Surrogate-model predictions for materials that may not exist (not simulated directly):

Zn3InGaO6 (R3m), interstitial H, in the growth that favours it most / ML-r²SCAN with HSE06 band edges (remark: further charges may be stable) / E_form (E_F at midgap) 0.13 eV
GaAs–Al₀.₇₅Ga₀.₂₅As heterointerface, strained to ZnSe (001) / ML-HSE06 with spin–orbit coupling (remark: this method failed a lab check) / CBO (Al₀.₇₅Ga₀.₂₅As relative to GaAs) 0.22 eV
Fm-3m Al(100) on I4/mcm KN3(001) / ML-r²SCAN+rVV10 (remark: this method failed a lab check) / ideal work of separation 0.64 J m-2
CaMgS2 (Fd-3m), (110) surface / ML-r2SCAN / valence band maximum below the vacuum level 5.26 eV
barium lanthanum rhodium oxide (Ba₆LaRhO₈) (#119) / ML-r2SCAN (remark: without LO-TO splitting) / highest optical phonon frequency at Γ 494 cm^-1
Ni₃Ge–BP (110) interface / ML-r2SCAN / interface energy 1.54 J m-2
ScSe (100) on top of BaTiF₆ (11-20) / ML-r²SCAN+rVV10 (remark: this method failed a lab check) / ideal work of separation 0.78 J m-2
(010) Cu₂CdSiTeS₃ surface (#31) / ML-r2SCAN / valence band maximum below the vacuum level 5.10 eV
amorphous Si56Ba29Zr15 oxynitride with 50% N / ML-r²SCAN+rVV10 (remark: a learned potential made the glass) / energy of formation ΔE_f -2.22 eV/atom
crystalline WAlC₂ gate on amorphous HfO₂, with 7 interfacial O atoms per nm² / ML-r2SCAN (remark: a learned potential made the glass; this method failed a lab check) / WF_eff 4.12 eV
Sr12Zn3CrGe (Pmm2) / ML-r2SCAN / E_f -0.09 eV/atom
cesium potassium phosphide (Cs₄KP) (#129) / ML-r2SCAN / E_f -0.21 eV/atom
Mo₃B₄O₁₅ (#6) / ML-r2SCAN / E_f -2.24 eV/atom
Gd2W2O9 (Cmcm) / ML-HSE06, on the structure from B3LYP / high-frequency dielectric constant (HSE06) 4.42
aluminum vanadium gallium oxide (Al₇V₆Ga₅O₃₃) (#2) / ML-r2SCAN / modulus of elasticity in shear 79 GPa
S in Ru at 450 K / ML-r2SCAN / Gibbs energy of GB segregation -1.70 eV